Crystal & Symmetry & Functional & Energy separation to the next conduction band [eV] \\
\hline
LiK$_{7}$As$_{8}$S$_{16}$ & P4 & ML-r²SCAN+rVV10 & 0.1 \\
MnPoCl & C2/m & ML-r²SCAN+rVV10 & 0.9 \\
H$_{17}$C$_{11}$Se$_{3}$N$_{3}$ & P312 & ML-r²SCAN+rVV10 & 0.1 \\
C$_{10}$H$_{9}$FN$_{2}$O$_{6}$ & P$\bar{1}$ & ML-r²SCAN+rVV10 & 0.1 \\
LaBi2O4I & P4/mmm & ML-r2SCAN & 1.9 \\
YK$_{2}$SbTe$_{4}$ & P2/m & ML-r²SCAN+rVV10 & 0.4 \\
ThAs$_{8}$O$_{18}$ & C2/c & ML-r2SCAN & 0.0 \\
Li$_{3}$SbSe$_{4}$ & Pmn2$_{1}$ & ML-r²SCAN+rVV10 & 0.0 \\
TiTlIO$_{6}$ & P$\bar{3}$1c & ML-r2SCAN & 0.2 \\
Al$_{3}$Sc$_{2}$Sm$_{3}$O$_{12}$ & Ia$\bar{3}$d & ML-r2SCAN & 0.2 \\
Pb$_{4}$ZnTa$_{5}$GdO$_{19}$ & P4$_{2}$/n & ML-r2SCAN & 0.1 \\
Ti$_{4}$La$_{2}$Be$_{6}$O$_{17}$ & P6$_{3}$/mmc & ML-r2SCAN & 0.0 \\